Task: estimate the ML-DFT-r2SCAN result for OCu3 (Pnma).
Answer: bulk elastic modulus 122 GPa

Task: estimate the ML-DFT-r2SCAN result for Fe7Ag2SnMo7Ir42 (P-4m2).
Answer: bulk elastic modulus 309 GPa

Q: What does ML-DFT-r2SCAN give for GeMn5 (P4/mmm, no. 123)?
A: The bulk elastic modulus is 81 GPa.

Q: What does ML-r²SCAN+rVV10 give for AgP2S6Sb (P21, no. 4)?
A: The bulk elastic modulus is 26 GPa.

Task: estimate the ML-DFT-r2SCAN result for Al3Au2Sr2 (C2/m, no. 12).
Answer: bulk elastic modulus 60 GPa

Task: estimate the ML-r²SCAN+rVV10 result for CuNbS3 (Pnma).
Answer: bulk elastic modulus 50 GPa

Q: What does ML-DFT-r2SCAN give for Ge2K6Na6O7Se7Si2 (P-421m, no. 113)?
A: The bulk elastic modulus is 32 GPa.

Q: What does ML-DFT-r2SCAN give for Mo8SSi15 (P4mm, no. 99)?
A: The bulk elastic modulus is 213 GPa.

Task: estimate the ML-DFT-r2SCAN result for Ge8In2Mn11Si2Ti8 (I422, no. 97).
Answer: bulk elastic modulus 103 GPa

Task: estimate the ML-DFT-r2SCAN result for Al2Ca3O8Sn (P21, no. 4).
Answer: bulk elastic modulus 122 GPa

Task: estimate the ML-DFT-r2SCAN result for CdMo4S6Sc4Se8 (Cmc21, no. 36).
Answer: bulk elastic modulus 43 GPa

Q: What does ML-DFT-r2SCAN give for GaRu3Ti2 (Cm, no. 8)?
A: The bulk elastic modulus is 224 GPa.